Estimates, from a fitted model

Table. ML-estimated heat conductivity [W/mK].
Ti5.024Ge0.9Si1.628Al0.448 8.4
GeBaS2 1.28
AgCr3Te5 1.92
Ta2Zr2Ca4O13 2.37
FeSc3As4 3.77
NiTmTe 6.4
Re3S4F 2.72
Ba5Zr3Cd2S13 0.85